Se4 Sn1 Ti1 (space group Pmm2) by ML-DFT-r2SCAN => net magnetization 0.000 μB per atom
Ru3 V1 Y2 (space group Cmmm) by ML-DFT-r2SCAN => net magnetization 0.000 μB per atom